# Approximate values from a learned model (not first-principles results)

ML-r²SCAN run on (21̄0)-oriented triclinic Lu₅Ta₃Nb₂O₂₀ surface (P1), from the bulk band edges finished: electron affinity = 3.53 eV
ML-r²SCAN run on monoclinic Pd₂GaGe (P2₁/m) finished: elastic constant (C33) = 180 GPa
ML-r²SCAN run on tetragonal ScMg₂Pd₅ (I4/mmm) finished: plasmonic quality −ε1/ε2 at 633 nm = 0.01
ML-r²SCAN run on rhombohedral Lu₂Si₇ (R3̄m) finished: resistivity times mean free path along best axis = 19.2 ×10⁻¹⁶ Ω m²
ML-r2SCAN+rVV10 run on Be2O(OH)2 (P-3m1) finished: electron density of states mass = 0.55 m_e
ML-HSE06 run on monoclinic ordered In₀.₂₅Al₀.₇₅N (Cm), point defect Si(Al) (remark: further charges may be stable) finished: transition level below conduction band (+1/0) = 0.00 eV
ML-r²SCAN run on trigonal Ca₄Mg₂Al₈NiGe₃ (P3̄1c) finished: longitudinal sound speed = 6.19 km/s
ML-GW (G₀W₀@r2SCAN) run on orthorhombic HfW₂N₄ (Pbcn) finished: estimated least direct gap with spin-orbit coupling = 1.14 eV
ML-r²SCAN run on Ba2TiPoO6 (Fm-3m) finished: estimated least direct gap = 2.48 eV
ML-r²SCAN run on SmAgO2 (P21/c), at 300 K finished: lattice thermal conductivity (c) = 2.63 W/(m K)
ML-r²SCAN run on monoclinic YNiRh (P2₁/c) finished: colour CIELAB (L*) = 80.7
ML-r2SCAN+rVV10 with HSE06 band edges run on fcc Co (100) deposited on defect chalcopyrite ZnAl₂Se₄ (100) (remark: this method failed a lab check) finished: hole barrier = 1.37 eV